Machine-learning estimates, not calculations

- hexagonal TaB2(10-11) on cubic LiI(100): ML-r²SCAN+rVV10 (remark: this method failed a lab check: work of separation) work of separation W_sep 0.56 J/m^2
- cubic Laves phase ZrW2(110) on rhombohedral KErTe2(10-14): ML-r²SCAN+rVV10 (remark: this method failed a lab check: work of separation) work of separation W_sep 1.74 J/m^2
- cubic TaN(100) on cubic YZn(100): ML-r²SCAN+rVV10 work of separation W_sep 2.81 J/m^2
- cubic LaB6(111) on cubic PbS(110): ML-r²SCAN+rVV10 (remark: this method failed a lab check: work of separation) work of separation W_sep 0.8 J/m^2